Estimates from a network trained on simulations for known or invented materials.

Q: What does ML-r2SCAN meta-GGA give for the (001) surface of NbZnAl (Cmcm)?
A: The surface energy is 1.99 J/m2.

Q: What does ML-r2SCAN+U and HSE06 give for NiZn2AsO6 (#15)?
A: The electronic permittivity is 4.59.

Task: estimate the ML-r2SCAN+rVV10 result for a film of TiAl(101) on tungsten carbide-type MoC(10−11) (remark: this method failed a lab check).
Answer: work of separation 3.90 J/m²

Q: What does ML-r2SCAN with HSE06 band edges give for a substitutional carbon impurity at the phosphorus site in PtP2 (#205) (in the growth that favours it most) (remark: further charges may be stable)?
A: The formation energy with Fermi level in mid gap is 2.38 eV.

Task: estimate the ML-HSE06 with spin–orbit coupling result for the In0.5625Ga0.4375As/Al0.6875Ga0.3125As interface, coherently strained to (001)-oriented InP (remark: this method failed a lab check).
Answer: hole barrier from the first layer into the second 0.22 eV

Q: What does ML-HSE06 on a learned potential's paths give for chlorine vacancy migration in CrInO4Cl (#12) (ion charge: 2, path: the easiest)?
A: The migration barrier is 1.03 eV.

Q: What does ML-r2SCAN+rVV10 with HSE06 band edges give for a film of Co(0001) on fluorite-type CdF2(111)?
A: The electron barrier is 0.55 eV.

Task: estimate the ML-r2SCAN meta-GGA result for BaKP3O9 (#2).
Answer: electronic permittivity by r2SCAN 2.45

Q: What does ML-r2SCAN+U give for Sr2SeZrO6 (I4/mmm)?
A: The hole mass is 1.26 m_e.

Task: estimate the ML-r2SCAN+rVV10 result for monolayer BiOCl on Mo(100).
Answer: unrelaxed work of separation 1.05 J/m²

Q: What does ML-RPBE give for Rh2Sn2Cu2MgLa8(001) (#8)?
A: The adsorption energy of H by RPBE is -0.63 eV.

Task: estimate the ML-r2SCAN meta-GGA result for Nd2AlCoMo2O8 (P-1).
Answer: electron effective mass 5.7 m_e

Q: What does ML-r2SCAN meta-GGA give for dilute-limit Nb incorporation in Sc (#194)?
A: The heat of solution from its element is 0.76 eV.

Task: estimate the ML-r2SCAN meta-GGA result for amorphous silicon scandium oxide (Sc/(Si+Sc) = 0.31) (remark: a learned potential made the glass).
Answer: formation energy -3.12 eV/atom

Q: What does ML-r2SCAN+rVV10 give for Fm-3m PtIn2(111) on P63/mmc RhTe(10-10) (remark: this method failed a lab check)?
A: The work of separation is 1.20 J/m².

Task: estimate the ML-r2SCAN+rVV10 with HSE06 band edges result for a substitutional magnesium impurity at the indium site in In2SrSe4 (#70) (remark: further charges may be stable).
Answer: transition level above valence band (0/-1) 0.46 eV

Q: What does ML-r2SCAN+U give for In2CdZnCu2O6 (#6)?
A: The shear modulus is 33.0 GPa.

Q: What does ML-r2SCAN, quasi-harmonic to first order give for Al3YN4 (#8)?
A: The mean linear thermal expansion at 300 K by r2SCAN is 4.6 10⁻⁶/K.

Q: What does ML-DFT (PBEsol) give for VZr3N4 (#221)?
A: The resistivity at 300 K is 30.6 μΩ cm.

Task: estimate the ML-r2SCAN meta-GGA result for CaPt6Si2 (P6/mmm).
Answer: plasma frequency 4.94 eV

Q: What does ML-r2SCAN+rVV10 with HSE06 band edges give for tetragonal CaWO4(112)/trigonal SiO2(10-11), lattice match 2?
A: The valence offset (film less substrate) is 0.44 eV.

Task: estimate the ML-r2SCAN+U result for FeGaCr2LiF16 (#7).
Answer: bulk modulus 29.0 GPa

Task: estimate the ML-r2SCAN meta-GGA result for MoCoSi (P-62m).
Answer: plasma frequency 1.81 eV

Q: What does ML-HSE06 with spin–orbit coupling give for the InP/In0.875Ga0.125As0.5Sb0.5 interface, coherently strained to (001)-oriented In0.7Al0.3As (remark: this method failed a lab check)?
A: The electron barrier from the first layer into the second is -0.16 eV.